## Ga5Mn2U [I4/mmm, tetragonal]
ML-r²SCAN results
D(EF): 0.48 per eV per atom

## RhIr5Mg7Hf2 [P-3, trigonal]
ML-r²SCAN results
D(EF): 0.34 per eV per atom

## TiV3Zn2C2 [Pm]
ML-r²SCAN results
D(EF): 0.55 per eV per atom

## Zn2Pd4Y3 [C2/m, monoclinic]
ML-r²SCAN results
D(EF): 0.55 per eV per atom